Calculated results with some random noise added

monoclinic ZrO2, Ge substituting for Zr in the first coordination shell of Si occupying one Zr site by approximate HSE06 => binding energy for all-neutral constituents 0.7 eV
monoclinic HfO2, Si substituting for Hf paired with an O vacancy by approximate HSE06 => complex binding energy, Si_Hf(0) + v_O(+2) → Si_Hf–v_O(+2) 1.26 eV
diamond cubic Si (Fd-3m), nearest-neighbor pair of Zn on the Si site and Te at a Si site by approximate HSE06 => energy released by the reaction Te_Si(+2) + Zn_Si(-2) → Te_Si–Zn_Si(0) 1.95 eV
rutile GeO2, fluorine substituting for oxygen beside arsenic replacing a germanium atom by approximate HSE06 => Fermi-level-dependent binding energy at the conduction band's bottom 0.94 eV